Estimates for ideal, clean interfaces

Calculations on an α-V$_3$S(110)/orthorhombic CaBr$_2$(010) stack with ML-estimated r2SCAN+rVV10 (remark: this method failed a lab check: work of separation) yield a work of interfacial separation of 0.8 J/m2.
Calculations on Fm-3m Pt(100) on Cmce Ga(111) with ML-estimated r2SCAN+rVV10 yield a work of interfacial separation of 4.3 J/m2.
Calculations on Im-3m Mo(100) on Fm-3m MgS(100) with ML-estimated r2SCAN+rVV10 (remark: this method failed a lab check: work of separation) yield a work of interfacial separation of 1.8 J/m2.
Calculations on P4/nmm PrOBr(001) on P63mc ZnO(10-10) with ML-estimated r2SCAN+rVV10 yield a work of interfacial separation of 0.4 J/m2.
With ML-estimated r2SCAN+rVV10, we obtain for an orthorhombic CoGe$_2$(201)/cubic Co$_2$MnSi(110) stack a work of interfacial separation of 3.4 J/m2.
With ML-estimated r2SCAN+rVV10, we obtain for a hexagonal Ta$_3$AlC$_2$(0001)/trigonal Sm$_2$O$_2$S(0001) stack (remark: this method failed a lab check: work of separation) a work of interfacial separation of 2.7 J/m2.
With ML-estimated r2SCAN+rVV10, we obtain for a cubic Ir(111)/anti-ThCr2Si2-type La$_2$BiO$_2$(103) stack a work of interfacial separation of 2.2 J/m2.
With ML-estimated r2SCAN+rVV10, we obtain for a fcc Pd(110)/monoclinic Sr$_2$B$_2$O$_5$(100) stack (remark: this method failed a lab check: work of separation) a work of interfacial separation of 0.9 J/m2.
Calculations on an orthorhombic NbB(001)/monoclinic Ga$_2$O$_3$(100) stack with ML-estimated r2SCAN+rVV10 (remark: this method failed a lab check: work of separation) yield a work of interfacial separation of 1.7 J/m2.
Calculations on P63mc MgTe(10-10) on Pbcm PbO(100) with ML-estimated r2SCAN+rVV10 yield a work of interfacial separation of 0.3 J/m2.
With ML-estimated r2SCAN+rVV10, we obtain for a tetragonal MnPd(110)/cubic SrS(100) stack (remark: this method failed a lab check: work of separation) a work of interfacial separation of 0.9 J/m2.
With ML-estimated r2SCAN+rVV10, we obtain for Fm-3m ScSe(100) on Amm2 KNbO3(100) (remark: this method failed a lab check: work of separation) a work of interfacial separation of 0.7 J/m2.
With ML-estimated r2SCAN+rVV10, we obtain for the Bi(0001)–TiN(110) interface (remark: this method has passed no lab check, and failed one on pairs that react) a work of separation (WoS) of 1 J/m2.
With ML-estimated r2SCAN+rVV10, we obtain for a tetragonal TiSb$_2$(101)/tetragonal SnO$_2$(110) stack (remark: this method failed a lab check: work of separation) a work of interfacial separation of 1.5 J/m2.
With ML-estimated r2SCAN+rVV10, we obtain for a bcc V(100)/trigonal MgCl$_2$(0001) stack (remark: this method failed a lab check: work of separation) a work of interfacial separation of 0.3 J/m2.
With ML-estimated r2SCAN+rVV10, we obtain for R3m NiS(11-20) on Cmcm SnSe(010) (remark: this method failed a lab check: work of separation) a work of interfacial separation of 0.5 J/m2.
With ML-estimated r2SCAN+rVV10, we obtain for a tetragonal AgAuF$_4$(110)/cubic SrTiO$_3$(110) stack a work of interfacial separation of 0.7 J/m2.
With ML-estimated r2SCAN+rVV10, we obtain for a tetragonal MoSi$_2$(110)/cubic AlAs(111)A stack (remark: this method failed a lab check: work of separation) a work of interfacial separation of 1.6 J/m2.
Calculations on Fm-3m CdF2(111) on P-3m1 Ag2BaS2(0001) with ML-estimated r2SCAN+rVV10 yield a work of interfacial separation of 0.5 J/m2.
Calculations on a cubic PrB$_6$(111)/tetragonal KAlF$_4$(102) stack with ML-estimated r2SCAN+rVV10 (remark: this method failed a lab check: work of separation) yield a work of interfacial separation of 0.4 J/m2.
Calculations on a β-Mn-type Mo$_3$Al$_2$C(110)/tetragonal CaO$_2$(001) stack with ML-estimated r2SCAN+rVV10 (remark: this method failed a lab check: work of separation) yield a work of interfacial separation of 6.4 J/m2.
Calculations on a TaN(10$\bar{1}$0) [P$\bar{6}$2m]/orthorhombic YGe(010) stack with ML-estimated r2SCAN+rVV10 yield a work of interfacial separation of 3.3 J/m2.
Calculations on a fcc Al(110)/tetragonal Zr$_3$Te(100) stack with ML-estimated r2SCAN+rVV10 yield a work of interfacial separation of 2.7 J/m2.
With ML-estimated r2SCAN+rVV10, we obtain for R-3m NaYS2(10-14) on Fm-3m SrO(100) a work of interfacial separation of 0.7 J/m2.